Surrogate-model predictions (not first-principles results).

We ran ML-r2SCAN on TlLaMo<sub>2</sub>O<sub>8</sub>(112) (I-4) and found that its surface energy is 0.43 J/m2.